Surrogate-model predictions

{"formula": "monoclinic HfO2", "case": "Al on Hf's site next to Lu on Hf's site", "xc": "ML-estimated HSE06", "remark": "shallow levels aren't counted", "E(0/-2) − E_VBM [eV]": 1.43}